Estimates, from a fitted model

Columns: ML-estimated workfunction [eV]; ML-estimated modulus of rigidity [GPa]; ML-estimated elastic modulus [GPa]; ML-estimated compression modulus [GPa]
Ca0.3La0.7B6 = 2.6 130 310 171
Sr0.6Ba0.4 = 2.5 5.8 14 11.0
Nd0.5La0.5B5.86 = 2.7 130 310 176
In3Na2Sr2 = 2.8 14 36 27.9
AlCl6I3N3P3 = 5.3 6.2 16 11.6
Rh0.75Au0.25Sn (P63/mmc) = 4.5 49 140 124
Ru0.75Rh0.25 = 5.3 170 430 299
B6Ni = 5.4 130 320 212